| Compound | Space group | Functional | Remark | Result |
|---|---|---|---|---|
| tetragonal Cs₃K₁₂InBr₅ | P4̄2m, no. 111 | ML-DFT (r2SCAN) | - | intraband plasma frequency 1.8 eV |
| Ba7Zn3Ag3Ir2 | P6/mmm | ML-DFT (r2SCAN) | - | intraband plasma energy at the r2SCAN level 2.1 eV |
| tetragonal BeInAlTe₄ | I4̄, no. 82 | ML-r2SCAN and r2SCAN+rVV10 | - | ε_s 10 |
| Pt (111) coating on WB (112) | - | ML-r2SCAN+rVV10 | this method failed a lab check | work of separation W_sep 4.4 J m⁻² |